These calculated values have been blurred a little, so none is exact

Q: What does approximate r2SCAN give for Cr migration by the interstitial mechanism in BeO in P63mc (wurtzite, charge +3, unpaired electrons: 3)?
A: The migration barrier (within the (0 0 1) plane) is 2 eV.

Q: What does approximate r2SCAN give for Ar atom at an interstitial site in charge state 0 in wurtzite GaN?
A: The migration barrier (within the (0 0 1) plane) is 1.42 eV.